Output of a DFT surrogate (not first-principles results):

We ran ML-r2SCAN meta-GGA on monoclinic Sr2Ag2In3 (C2/m) and found that its bulk modulus is 44 GPa. When monoclinic LiCdBSe18S5 (Cc) is calculated with ML-r2SCAN+rVV10, the bulk modulus is 15 GPa.